According to ML-r²SCAN, Sc2PdSn6 intermetallic in Cmmm has an elastic constant (C66) of 40.4 GPa.
According to ML-r²SCAN, ScZr5N4 (scandium zirconium nitride) in C2/m has an absorption of a small sphere in water (700 to 1350 nm) of 5.80 μm²/μm³.